1. As3HSn4 (01-12) surface in R-3m: ML-DFT-r2SCAN vacuum work function 4.38 eV